ML-DFT-r2SCAN predicts that Co₃Ag₁₆Pd₁₂Au in No. 123 has a bulk modulus K of 139 GPa.
ML-HSE06 + spin-orbit coupling gives the junction between indium phosphide and GaAs₁₋ₓSbₓ (x = 0.5), coherently strained to (001)-oriented MgS₀.₂₅Te₀.₇₅ (remark: this method failed a lab check) a conduction band offset of the second layer with respect to the first layer of 0.0 eV.
ML-r2SCAN+rVV10 with HSE06 band edges predicts that a film of TiAl3-type NbGa₃(101) on cubic cadmium fluoride (111), lattice match 2 (remark: this method failed a lab check) has a Schottky barrier Φn of 0.3 eV.
ML-DFT-r2SCAN predicts that SrAlGe in No. 194 has an electron-phonon resistivity at 300 K of 80 micro-ohm cm.
ML-DFT-r2SCAN gives YbFe₂GaN in No. 63 a shear modulus of 67 GPa.
an ML model of a dielectric-dependent hybrid + spin-orbit coupling gives the junction between β-(AlₓGa₁₋ₓ)₂O₃ (x = 0.375) and β-Al₁.₅In₀.₂₅Ga₀.₂₅O₃, coherently strained to (010)-oriented β-In₀.₅Ga₁.₅O₃ (remark: this method failed a lab check) a valence band offset of the first layer with respect to the second layer of 0.2 eV.
ML-r2SCAN+rVV10 predicts that NaBa₃Sn in No. 63 has a bulk modulus K of 14 GPa.
ML-r2SCAN+rVV10 gives C₅H₅CdIN₆O in No. 14 a predicted VBM–CBM gap of 3.1 eV.
ML-HSE06, on the structure from optB88-vdW gives Ga₄SnS₇ in No. 7 a high-frequency dielectric constant (HSE06) of 5.5.
ML-r2SCAN+rVV10 gives the nickel(100)/single-layer platinum ditelluride contact an unrelaxed work of adhesion of 1.9 J m-2.
ML-DFT-r2SCAN predicts that Au₃W on silica (remark: a learned potential made the glass; this method failed a lab check) has an effective metal work function of 4.6 eV.
ML-DFT-r2SCAN gives Zr3Sn in Pm-3m (remark: without LO-TO splitting) a highest phonon wavenumber at q = 0 (without LO–TO splitting) of 190 1/cm.
ML-DFT-r2SCAN predicts that Hf₃AlC₂ in No. 194 has a plasma energy of 3.7 eV.
ML-DFT-r2SCAN predicts that Ag₄Al in No. 198 has an electron-phonon resistivity at 300 K of 21 micro-ohm cm.
ML-DFT-r2SCAN predicts that a niobium monoxide/α-Ga₂O₃(112̄0) Schottky junction has an interfacial energy per unit area (γ_int) of -3.6 J m-2.
ML-DFT-r2SCAN predicts that ZrRh₇ in No. 225 has a shear modulus of 140 GPa.
ML-r2SCAN+rVV10 predicts that SmAgTeS(101̄4) in No. 166 (from the bulk band edges) (remark: 4f levels left out) has an ionization energy of 5.2 eV.
ML-DFT-r2SCAN gives Pd₈B₃₃N₃₀ in No. 10 a predicted VBM–CBM gap of 0.0 eV.
ML-r2SCAN+rVV10 predicts that tungsten(110) on zinc aluminate (001) (spinel structure) (remark: this method failed a lab check) has a work of separation W_sep of 1.2 J m-2.
ML-HSE06 + spin-orbit coupling gives the junction between AlₓGa₁₋ₓN (x = 0.1875) and MgₓZn₁₋ₓO (x = 0.25), coherently strained to (101̄0)-oriented GaN (remark: this method failed a lab check) a conduction band offset of the second layer with respect to the first layer of -0.2 eV.
ML-r2SCAN+U predicts that In₂MnFeO₆ in No. 12 has a bulk modulus K of 176 GPa.
ML-r2SCAN+rVV10 predicts that Li6Sn3Se14 in P3 has a predicted VBM–CBM gap of 1.3 eV.
ML-r2SCAN+rVV10 gives a-Al–Si–Hf–O–N (21.8 at.% Al, 11.1 at.% Si, 8.2 at.% Hf, 34.2 at.% O and 24.7 at.% N) (remark: a learned potential made the glass) a density of 4.7 g/cc.
ML-DFT-r2SCAN gives Li2Cr3S4 in P1 a bulk modulus K of 51 GPa.
ML-r2SCAN+rVV10 with HSE06 band edges gives the ruthenium dioxide (110)/single-layer WSi₂N₄ contact (remark: this method failed a lab check) a Schottky barrier Φn of 2.1 eV.
ML-r2SCAN+rVV10 predicts that rhombohedral thallium bismuth sulfide (0001) grown on palmierite-type Ba₃P₂O₈(0001) (remark: this method failed a lab check) has a work of separation W_sep of 0.4 J m-2.
ML-DFT-r2SCAN predicts that a dilute solid solution of ruthenium in alpha-tantalum has a dissolution energy from the elemental solute of -1.3 eV.
ML-r2SCAN+rVV10 predicts that CdHgSe₂(001) in No. 115 (from the bulk band edges) has an ionization energy of 5.5 eV.
ML-r2SCAN+U gives Co-struvite (NH₄CoPO₄·6H₂O) a shear modulus of 16 GPa.
ML-HSE06 + spin-orbit coupling gives GaAs0.8125P0.1875/Ge on GaAs(001) (remark: this method failed a lab check) a valence band offset of the first layer with respect to the second layer of -0.6 eV.
ML-r2SCAN+rVV10 predicts that NdIr₄B₄(201) in No. 86 has a vacuum work function of 4.6 eV.
ML-DFT-r2SCAN gives ZnAlON in No. 26 an isotopically pure average lattice thermal conductivity at room temperature (r2SCAN, BTE) of 28 W m-1 K-1.